Estimates for ideal, clean interfaces

Crystal & Functional & Remark & Work of separation [J/m²] \\
\hline
hexagonal niobium diboride (0001)/monoclinic ditellurium pentoxide (100) stack & ML-r²SCAN+rVV10 & this method failed a lab check: work of separation & 4.21 \\
hexagonal nickel arsenide (10$\bar{1}$0)/orthorhombic Zr$_{2}$Se(110) stack & ML-r²SCAN+rVV10 & - & 3.45 \\
hexagonal technetium(0001)/rhombohedral yttrium iodide (0001) stack & ML-r²SCAN+rVV10 & this method failed a lab check: work of separation & 0.55 \\
tetragonal indium(101)/cubic iridium(110) stack & ML-r²SCAN+rVV10 & - & 3.71 \\